These calculated values have been blurred a little, so none is exact.

Approximate PBE0 predicts the (2+/0) thermodynamic transition level above the valence band edge for H_i–F_O in beta-gallium sesquioxide to be 4.42 eV.
Approximate DFT-r2SCAN | Si_C–Mg_Si in 4H-carborundum | (0/1-) thermodynamic transition level above the valence band edge | about 1.2 eV
Approximate DFT-r2SCAN | Ti_Si–Cl_C in 4H-carborundum | (2+/1+) thermodynamic transition level above the valence band edge | about 1.56 eV
The (1-/2-) thermodynamic transition level above the valence band edge obtained with approximate DFT-HSE06 for v_Si–B_Si in 3C-carborundum (F-43m, cubic) (remark: B_Si–v_Si can rearrange into a lower defect) is 2.2 eV.
As for Al on Zr's site next to Hf on Zr's site in monoclinic ZrO2 (P21/c), the (0/1-) thermodynamic transition level above the valence band edge with approximate DFT-r2SCAN comes out at 0.11 eV.
The approximate DFT-HSE06 value of the (1+/0) thermodynamic transition level above the valence band edge for v_O–Mg_Al in alpha-aluminum(III) oxide (R-3c, rhombohedral) is 3.53 eV.
The approximate DFT-HSE06 functional places the (2-/3-) thermodynamic transition level above the valence band edge for Zr_Al–C_O in sapphire (aluminum(III) oxide) (remark: C_O–Zr_Al(-2) is lower with its parts further apart; C_O–Zr_Al(-2) has rearranged away from the named sites; the host may rearrange around C_O–Zr_Al(-2); C_O–Zr_Al(-3) has rearranged away from the named sites; the host may rearrange around C_O–Zr_Al(-3)) at about 8.44 eV.
